Approximate values from a learned model

LiMn2Ni9 (P4/mmm, No. 123) | ML-r2SCAN | states at Fermi level 0.578 per eV per atom
ScPd2P2 (P-3m1, No. 164) | ML-r2SCAN+rVV10 | states at Fermi level 0.489 per eV per atom